Surrogate-model predictions for known or invented materials (not simulated directly).

1. Sb3Si (Pm-3n), (211) surface: ML-GGA-PBEsol vacuum work function 4.4 eV
2. orthorhombic IrV3O (001) surface (Cmcm, no. 63): ML-LDA vacuum work function 4.4 eV